Estimates, from a fitted model

ML-estimated Debye temperature [K]:
Ni6Ga6Na [P6/mmm] = 394
Sr2BaAs2 [P-3m1] = 204
TbSi4Mo = 495
IrYS = 270
Rb2As = 151
Sr8Ga22.7Si23.3 = 365
Ga2SrH = 323
BiSbTe6 = 152
Cu1.08Mn0.93Pt0.099As0.891 = 255
CoBe12 [I4/mmm] = 1038
Cr2Gd5B6 = 383
Ni2KO3 = 357
RhScPr = 190
LuMn4Ag [F-43m] = 295
CoEuGe2 = 266
Co0.2Sb0.8 = 271
IrRhNiCd = 264
Y3Fe7 = 337
Lu0.05Tb0.95 = 173
AsAu2 = 166
PtSb3 = 243
As2BeSn = 347
CaZr0.06C5.94 = 576
SiMn2Ti = 577
Au4Pb6Lu = 132
Os3Ga5 = 380
Fe2Y2C3 = 435
Lu0.9Fe5.85Mn0.15Sn6 = 333
Cu4Pd7As6 = 220
ReSr2NaTe6 = 143
LaFe4.74Ni0.26 = 305
LaSr0.18Ba0.82NiO4 = 357